Estimated by a model fitted to DFT

We ran estimated r2SCAN+rVV10 on I-4 Cu2ZnSnS4(001) on Pnma Na2S5(011) and found that its work of separation is 0.49 J/m2.